# Machine-learning estimates for possibly hypothetical materials (not first-principles results)

Calculations on a-Si0.8P0.2OxNy (N/(N+O) = 0.72) with ML-r2SCAN+rVV10 (remark: a learned potential made the glass) yield a density of 2.94 g/cc.
Calculations on the interchange of one Mo atom and one Mg atom in MoMg2O5 (P-1) (charge: 0) with ML-r2SCAN+U yield an energy cost of swapping two nearby atoms of 3.01 eV.
Calculations on SnNa2Se2 (Cmc21) (at 300 K) with ML-r2SCAN yield a phonon thermal conductivity of the isotopically pure crystal of 0.91 W/m·K.
Calculations on Sc8PTe4S3 (R-3m) with ML-r2SCAN yield a shear modulus of 52 GPa.
Calculations on Ca2CO4 (Pnma) with ML-HSE06 (remark: without LO-TO splitting) yield a highest phonon wavenumber at q = 0 (without LO–TO splitting) of 1438 cm⁻¹.
Calculations on a N_Cu center in C3H3CuN2 (P21/c) with ML-r2SCAN with HSE06 band edges (remark: further charges may be stable) yield a trap level E_t − E_v (1+/0) of 0.67 eV.
Calculations on Zr3PbSr2O9 (Pnma) with ML-r2SCAN yield a shear modulus of 83 GPa.
With an ML model of the study of adsorption in HSE06 (starting from r2SCAN+rVV10's structures), we obtain for the (0001) surface plane of Fe7Hf4La9C16 (R3m) a ΔE_H* (HSE06) of -0.90 eV.
Calculations on La4Si2Sb2S9 (Pmc21) with ML-r2SCAN+rVV10 yield an estimated VBM–CBM gap of 0.54 eV.
Calculations on MoFeLiO4F (C2/c) with ML-r2SCAN yield a formation enthalpy of -2.18 eV per atom.
With ML-r2SCAN, we obtain for AuRh4AlNb2Mn3 (Pmm2) a K_0 of 179 GPa.
Calculations on Si0.96875Ge0.03125/Al0.0625Ga0.9375As0.75Sb0.25 on GaAs(001) with ML-HSE06 + SOC (remark: this method failed a lab check) yield a valence band offset E_v(Si0.96875Ge0.03125) − E_v(Al0.0625Ga0.9375As0.75Sb0.25) of -0.40 eV.